Estimated by a model fitted to DFT

## orthorhombic YGe3(010)/cubic ErSb(100)
ML-estimated r2SCAN+rVV10 results
ideal work of separation (W_sep): 1.7 J/m²

## cubic FeRh(110)/cubic NaBr(100)
ML-estimated r2SCAN+rVV10 results
remark: this method failed a lab check: work of separation
ideal work of separation (W_sep): 0.7 J/m²